According to ML-r2SCAN, the a-HfO₂–crystalline HfN interface (remark: a learned potential made the glass; this method failed a lab check) has a gate electrode EWF of 3.55 eV.